To the reader: each result here is what a machine-learned model estimates the named functional would give, not a calculation or measurement. Some random noise has been added.

Estimated r2SCAN predicts the relaxed film-substrate work of separation for the Ni(001)/O-terminated delafossite-structured PtCoO₂(0001) junction incorporating Cl at an areal density of 6.3 nm^-2 (remark: not checked against measurements) to be 0.1 J/m^2.
What does estimated r2SCAN give for the relaxed separation work of the CuAu(101)/tugarinovite-structured MoO₂(-101) interface after the addition of B impurities at 3.7e14 cm⁻² (remark: not checked against measurements)? about 0.8 J/m^2.
For reference, the estimated r2SCAN relaxed work of separation for an overlayer of Co(0001) on rock salt-structured TiN(110) with N at a coverage of 0.42 ML at the buried interface (remark: not checked against measurements) is about 2.6 J/m^2.
Within estimated r²SCAN+rVV10, the relaxed separation energy per unit area for Ag(001) in contact with olivine-structured BeAl₂O₄(100) across an interface containing an amount of Cl equivalent to 0.17 ML (remark: this method failed a lab check: a work of adhesion's change between two substrates) comes to about 1.0 J/m^2.
As for an overlayer of Au(111) on rhombohedral oxyfluoride-structured YOF(0001) with 4.0e14 atoms/cm² of Zr at the buried interface (remark: this method failed a lab check: a work of adhesion's change between two substrates), the relaxed work of separation (cost per unit area of detaching the film, with the impurity on the more favourable face) with estimated r²SCAN+rVV10 comes out at 0.9 J/m^2.
Method: estimated r2SCAN; property: relaxed work of separation; structure: Al(111) on calcium hexaboride-structured LaB₆(111) with 1.0e15 S atoms per square centimetre trapped beneath the film (remark: not checked against measurements); value: 0.11 J/m^2.
The value we adopt for the estimated r²SCAN+rVV10 relaxed work of separation (impurity left on the energetically preferred surface) of Zn(0001) on molybdenum disilicide-structured MoSi₂(110) with C at 12.7 atoms per nm² trapped beneath the film (remark: this method has passed no lab check, and failed one on pairs that react) is about 1.3 J/m^2.
At the estimated r²SCAN+rVV10 level, the relaxed separation work (lower of the values for leaving the impurity on the film or on the substrate) for W(110) on rock salt-structured HfC(001) with 14.0 atoms/nm² of O trapped beneath the film (remark: this method has passed no lab check, and failed one on pairs that react) is 0.6 J/m^2.
Here the interfacial work of separation (both surfaces relaxed, impurity retained by the one that binds it more strongly) for Rh(001)/ZrO₂(100) (polar orthorhombic hafnia type) with an amount of B equivalent to 1/2 ML between film and substrate (remark: not checked against measurements) is given by estimated r2SCAN as 0.93 J/m^2.
Evaluating the relaxed work of adhesion for the Mo(110)/CrB-structured NbB(010) interface with a sheet density of 1.3e15 C atoms per cm² (remark: not checked against measurements) with estimated r2SCAN gives about 3.64 J/m^2.
Note that the estimated r²SCAN+rVV10 work of separation for the Cd(0001)/matlockite-structured LaOBr(001) boundary decorated with 4.7 atoms of Mn per square nanometre (remark: this method failed a lab check: a work of adhesion's change between two substrates) is 0.3 J/m^2.
Next is the NiAl(110)/N-terminated TaN(11-21) (ε-TaN type) stack with Si at an areal density of 2.9 nm^-2 between the layers (remark: not checked against measurements), where estimated r2SCAN puts the work of separation (relaxed separated slabs minus the joined interface, per unit area, with the impurity on its preferred side) at about 1.8 J/m^2.
Within estimated r2SCAN, the work of adhesion (energy per area to part the interface into relaxed surfaces, leaving the impurity where the energy is lower) for the AgMg(110)-on-Mg-terminated aluminium diboride-structured MgB₂(0001) interface carrying 12.3 atoms/nm² of Cl (remark: not checked against measurements) comes to about 0.27 J/m^2.
Next is the In(101)/rock salt-structured VN(001) interface after the addition of an amount of Zr equivalent to 0.93 ML (remark: this method has passed no lab check, and failed one on pairs that react), where estimated r²SCAN+rVV10 puts the relaxed film-substrate work of separation at 2.9 J/m^2.
In estimated r2SCAN, the relaxed work of separation associated with an overlayer of Ir(111) on V-terminated aluminium diboride-structured VB₂(0001) with H impurities at 5.6e14 cm⁻² at the buried interface (remark: not checked against measurements) is 4.5 J/m^2.
Q: What is the estimated r2SCAN relaxed work of separation for rutile-structured SnO₂(110) covered first with 7.0e14 atoms/cm² of Mn and then with Al(111) (remark: not checked against measurements)? A: about 2.0 J/m^2.
